Estimated by a model fitted to DFT

formula; functional; remark; result
Mn2Au (110) [I4/mmm]/BaCu2O2 (001) [I4_1/amd] stack; ML-r2SCAN+rVV10; this method failed a lab check: work of separation; work of interfacial separation 1.2 J m-2
NbN (10-12) [P-6m2]/MgRh2O4 (100) [Fd-3m] stack; ML-r2SCAN+rVV10; this method failed a lab check: work of separation; work of interfacial separation 5.4 J m-2
Pm-3m ZrRh3(111) on Pm-3m ThTe(110); ML-r2SCAN+rVV10; -; work of interfacial separation 3.1 J m-2
Ca3BiN (110) [Pm-3m]/LuNiSb (110) [F-43m] stack; ML-r2SCAN+rVV10; -; work of interfacial separation 1.1 J m-2
SrCN2 (01-12) [R-3m]/MoO3 (100) [Pnma] stack; ML-r2SCAN+rVV10; -; work of interfacial separation 0.5 J m-2
interface between Cd (0001) and ZrSi (210); ML-r2SCAN+rVV10; this method has passed no lab check, and failed one on pairs that react; work of separation (WoS) 1.5 J m-2
Mo3Ge (100) [Pm-3n]/ZrC (100) [Fm-3m] stack; ML-r2SCAN+rVV10; -; work of interfacial separation 3.9 J m-2
Ta3Al2C (100) [P4_132]/Pd (111) [Fm-3m] stack; ML-r2SCAN+rVV10; -; work of interfacial separation 4.8 J m-2
Ba5Sb4 (201) [Cmce]/KCl (100) [Fm-3m] stack; ML-r2SCAN+rVV10; -; work of interfacial separation 0.4 J m-2
ZrSi (001) [Cmcm]/K (111) [Im-3m] stack; ML-r2SCAN+rVV10; -; work of interfacial separation 0.7 J m-2
Cr (110) [Im-3m]/Ba2Nb5O9 (001) [P4/mmm] stack; ML-r2SCAN+rVV10; -; work of interfacial separation 2.2 J m-2
TiTc (110) [Pm-3m]/InAs (110) [F-43m] stack; ML-r2SCAN+rVV10; this method failed a lab check: work of separation; work of interfacial separation 2.6 J m-2
CdSe (0001)B [P6_3mc]/CaI2 (0001) [P-3m1] stack; ML-r2SCAN+rVV10; -; work of interfacial separation 0.3 J m-2
LaCd (100) [Pm-3m]/BaTe (100) [Fm-3m] stack; ML-r2SCAN+rVV10; this method failed a lab check: work of separation; work of interfacial separation 0.8 J m-2
Ni3Si (110) [Pm-3m]/MoO2 (100) [P2_1/c] stack; ML-r2SCAN+rVV10; -; work of interfacial separation 2.2 J m-2
MnPt (101) [P4/mmm]/Fe (100) [Im-3m] stack; ML-r2SCAN+rVV10; -; work of interfacial separation 3.5 J m-2
SrCu2O2 (100) [I4_1/amd]/ZnPtF6 (01-12) [R-3] stack; ML-r2SCAN+rVV10; -; work of interfacial separation 1.1 J m-2
SrS (100) [Fm-3m]/PtS2 (0001) [P-3m1] stack; ML-r2SCAN+rVV10; -; work of interfacial separation 0.4 J m-2
IrSi (010) [Pnma]/TiTe2 (0001) [P-3m1] stack; ML-r2SCAN+rVV10; -; work of interfacial separation 1.1 J m-2
P42/mnm MoO2(101) on P6222 NbGe2(0001); ML-r2SCAN+rVV10; -; work of interfacial separation 2.2 J m-2
CdS (110) [F-43m]/PbCl2 (100) [Pnma] stack; ML-r2SCAN+rVV10; -; work of interfacial separation 0.4 J m-2
Pm-3m Ni3Si(100) on C2/m CuAl(11-2); ML-r2SCAN+rVV10; -; work of interfacial separation 4.2 J m-2
AuZn (110) [Pm-3m]/BeO (11-20) [P6_3mc] stack; ML-r2SCAN+rVV10; this method failed a lab check: work of separation; work of interfacial separation 0.6 J m-2
Co(0001) on PdSi(011) (MnP structure); ML-r2SCAN+rVV10; this method has passed no lab check, and failed one on pairs that react; work of separation (WoS) 3.3 J m-2